Estimated by a model fitted to DFT

| Crystal | Theory | Remark | Ideal work of separation [J m⁻²] |
|---|---|---|---|
| Sr3V2O8(01-12) with a RuO2(100) overlayer | ML-estimated r2SCAN+rVV10 | this method failed a lab check: work of separation | 1.28 |
| LaCu2(0001) with a CoSi(100) overlayer | ML-estimated r2SCAN+rVV10 | - | 2.93 |
| CaCd2Sb2(10-11) with a CdTe(110) overlayer | ML-estimated r2SCAN+rVV10 | - | 0.39 |
| SrMg2Sb2(10-11) with a Ti(10-11) overlayer | ML-estimated r2SCAN+rVV10 | this method failed a lab check: work of separation | 1.59 |